Estimates, from a fitted model

Columns: ML-estimated average atomic volume [Å³/atom]; ML-estimated incompressibility [GPa]; ML-estimated temperature of fusion [K]; ML-estimated Debye temperature [K]
Sr2MgAsN 23 59 1600 337
GeS0.9Se0.1 21 36.4 860 267
Cu2PrSn 19.7 80 1300 255
SnPOs2 15.6 203 1700 277
Mn4P6Rh7 13.3 178 1500 346
Na3Mo2HO8 13.5 44.0 940 365
Eu2Ag0.1Rh4.9B4 14.0 164 1800 347
Zn2Ir 15.3 142 1300 283
Zr2V3Sb2 (R3m) 18.2 124 1900 349
FFeSSr 17.4 68 1500 320
Ba3Cu7O15 13.3 95 1500 330
Pt0.9Pd0.1 15.0 280 1900 243
Ti4AsH7S2O2 10.5 68 1100 451
Lu2CuH4S2O12 10.6 60 1000 373
CaNiSn (Pnma) 21 68 1300 281
Ca(BH)2 10.2 60 1400 699
HgSi 21 49.7 660 169
AuSe0.94S0.06 23 34.1 810 133
TbMg2Co3 16.9 87 1300 315
Pr3FeBi5 28 67 1300 164
Cu0.7Cd0.3EuPO4 13.2 88 1400 367
C6H2Zr2PO 12.9 54 1200 377
C2H8MoN2O3 9.4 16.3 530 316
Sb0.4P1.6O3 15.4 20.1 670 288
LiBi0.85As0.15 23 32.9 780 141
RbCu7TeS5ClO24 13.2 51 990 350
CsIn(SO4)2 (P-3m1) 15.8 25.5 1100 280
sodium tetratitanate 12.0 115 1600 570
Gd3Ga7Sb4 (C2/m) 23 62 1100 226
YbRhSe2O 17.7 96 1400 223
Co5Cu (Fd-3m) 11.2 176 1600 433
Sr3SbGa3(SiO7)2 13.2 108 1800 448